Q: What does ML-r²SCAN give for non-crystalline iron-titanium-boron (70 at.% Fe, 11 at.% Ti and 19 at.% B) (remark: a learned potential made the glass)?
A: The dens. is 6.95 g cm⁻³.

Task: estimate the ML-r²SCAN+rVV10 result for Bi$_{4}$Sn$_{2}$InSr$_{3}$O$_{14}$ [P3m1].
Answer: E$_{form}$ -1.98 eV atom⁻¹

Q: What does ML-r²SCAN give for Fe$_{3}$Ga$_{2}$Cr$_{3}$Si$_{4}$ [Cm]?
A: The direction-averaged coefficient of linear thermal expansion (CLTE) at room temperature is 11.4 ppm/K.

Q: What does ML-r²SCAN give for molybdenum dinitride (100) [Fd$\bar{3}$m] (from the bulk band edges)?
A: The ionization potential is 5.84 eV.

Q: What does ML-r²SCAN+rVV10 give for the TiSi$_{2}$(111) (C49 structure)/Au(001) interface (remark: this method failed a lab check)?
A: The ideal work of separation is 2.37 J m-2.

Task: estimate the ML-r²SCAN+rVV10 with HSE06 band edges result for the Zr-terminated CaZrO$_{3}$(010) (orthorhombic perovskite type)/Pb(001) interface.
Answer: electron Schottky barrier 2.17 eV

Task: estimate the ML-r²SCAN result for LiNaKAs [Pmn2$_{1}$].
Answer: K$_{0}$ 19.0 GPa

Q: What does ML-r²SCAN give for the (113) surface of NiCo3Ga8 [P4/mmm]?
A: The surface energy is 1.33 J m-2.

Q: What does ML-r²SCAN give for the (010) surface of BaCaSiO4 [P21/c]?
A: The ionization potential is 5.25 eV.

Q: What does ML-r²SCAN give for Pt$_{9}$MnLi$_{2}$ (102) [P4/mmm]?
A: The surface energy is 1.82 J m-2.

Task: estimate the ML-r²SCAN result for the (102) surface of AgCu2SbS4 [I-42m].
Answer: adsorption energy E$_{ads}$ of Cl at the r2SCAN level -0.02 eV

Q: What does ML-r²SCAN give for CuMgS3 [C2/c]?
A: The effective mass of a hole (m*$_{h}$) is 1.59 m₀.

Q: What does ML-r²SCAN+rVV10 with HSE06 band edges give for single-layer PtS$_{2}$ in contact with TiTe$_{2}$ (remark: this method failed a lab check)?
A: The electron Schottky barrier is 0.79 eV.

Task: estimate the ML-r²SCAN result for PaS (10$\bar{1}$0) [P6$_{3}$/mmc].
Answer: vacuum work function 3.07 eV

Q: What does ML-GGA-PBEsol give for Co$_{5}$Fe$_{6}$Si [P2$_{1}$/m]?
A: The predicted band gap is 0.00 eV.

Task: estimate the ML-HSE result for Al$_{2}$CaAs$_{2}$O$_{9}$ [R$\bar{3}$c].
Answer: E$_{form}$ -2.25 eV atom⁻¹